Every entry in this file is a machine-learned estimate of what the listed functional would return, not a calculated or measured result. Some random noise has been added.

Going by estimated r2SCAN, the interface segregation energy (referenced to the dopant inside the semiconductor, negative if the best interface site attracts it) for the C_i defect in the interfacial region of Ag/Si(110) (remark: an idealized interface) should be about -1.7 eV.
According to estimated r2SCAN, the dopant segregation energy for the Lu/Si(110) interface with interstitial H (remark: an idealized interface) equals about -1.5 eV.
Next is substitutional As on the Si site sitting between the BeAu film and the Si(111) surface (remark: an idealized interface), where estimated r2SCAN puts the bulk-to-interface transfer energy (dopant energy at the best interface site minus that in the semiconductor) at -0.47 eV.
This section concerns a single Zn atom replacing Si where HfIr3 meets SiGe(110) (remark: an idealized interface), whose segregation energy per atom (most stable interface position minus a position inside the semiconductor) in estimated r2SCAN is -1.0 eV.
Applied to C at an interstitial site at the interface between Nb (bcc) and Si(110) (remark: an idealized interface), estimated r2SCAN gives the segregation energy (negative when the best interface site is more stable than a site inside the semiconductor) as -1.2 eV.
Turning to a single Be atom replacing Ge at the interface of Sn on Ge(001) (remark: an idealized interface), the estimated r2SCAN segregation energy amounts to -0.20 eV.
Evaluating the interfacial segregation energy (energy at the preferred interface site, taking the semiconductor interior as zero) for a single Al atom replacing Si at the boundary between Si(001) and a film of PtZn (remark: an idealized interface) with estimated r2SCAN gives -1.9 eV.
Using estimated r2SCAN, we find that the segregation energy (energy change on moving the dopant from inside the semiconductor to its most stable interface site) for B on the Si sublattice at the interface of ScB2 (relaxed from COD 1510831) on Si(001) (remark: an idealized interface) is -0.9 eV.
Modelling Er5Si3 on Si(001) with the Cl interstitial at the interface (remark: an idealized interface) with estimated r2SCAN, one finds that the energy of segregation (dopant at the optimal interface site minus dopant in the semiconductor) is about -6.3 eV.
The table lists the estimated r2SCAN segregation energy (final minus initial energy as the dopant leaves the semiconductor interior for the best interface site) for the Be_Si substitutional defect placed at the amorphous Sc0.8Y0.2O1.5-on-Si(001) interface (remark: an idealized interface; a learned potential made the glass) as -1.2 eV.
Based on estimated r2SCAN, the best-site segregation energy for Se on the Ge sublattice at the plane of contact between PtGe2 (CaCl2 type) and Ge(111) (remark: an idealized interface) is estimated at about -2.4 eV.
For the amorphous SiO1.22N0.52/Si(001) interface with a single Hf interstitial (remark: an idealized interface; a learned potential made the glass), we find the estimated r2SCAN segregation energy (dopant energy at the best interface site minus that inside the semiconductor) to be about -1.6 eV.
Question: For Ga on a host lattice site at the interface of MoAl5 on Si(111) (remark: an idealized interface), what is the best-site segregation energy in estimated r2SCAN? Answer: -1.1 eV.
For an extra Nb atom between lattice sites placed at the Pt2Ge-on-Ge(001) interface (remark: an idealized interface), the estimated r2SCAN solute segregation energy (energy with the dopant at its preferred interface site less that with it in the semiconductor) is about -2.3 eV.
The estimated r2SCAN functional places the minimum segregation energy (interface minus semiconductor interior, at the most favourable site) for an interstitial Cr atom at the interface that Si(001) forms with TiAl3 (remark: an idealized interface) at -1.8 eV.
When a single Cu interstitial at the interface that SiGe(110) forms with ZrSi2 (remark: an idealized interface) is treated with estimated r2SCAN, the dopant segregation energy (positive if the dopant prefers the semiconductor interior to every interface site) is about -1.87 eV.
The short answer is that the estimated r2SCAN interfacial segregation energy for interstitial Li placed at the VPt2 (relaxed from COD 1538092)-on-Si(110) interface (remark: an idealized interface) is -0.5 eV.
Estimated r2SCAN interface segregation energy (referenced to the dopant inside the semiconductor, negative if the best interface site attracts it) for a substitutional Ga atom at the Si(111) face beneath a layer of YSb (remark: an idealized interface): -0.6 eV.
